Surrogate-model predictions for materials that may not exist (not calculations):

Task: estimate the ML-r2SCAN+rVV10 result for glassy Si<sub>0.7</sub>Sr<sub>0.17</sub>B<sub>0.13</sub>O<sub>1.76</sub> (remark: a learned potential made the glass).
Answer: average cation coordination number 4.31

Task: estimate the ML-r2SCAN+rVV10 result for glassy W<sub>0.87</sub>Al<sub>0.13</sub>O<sub>x</sub> (remark: a learned potential made the glass).
Answer: average cation coordination number 4.93

Task: estimate the ML-r2SCAN+rVV10 result for glassy Ge<sub>0.49</sub>Al<sub>0.44</sub>Si<sub>0.07</sub>O<sub>1.78</sub> (remark: a learned potential made the glass).
Answer: average cation coordination number 4.40

Q: What does ML-r2SCAN+rVV10 give for amorphous Si64O26Al10 oxynitride with 72% N (remark: a learned potential made the glass)?
A: The average cation coordination number is 4.06.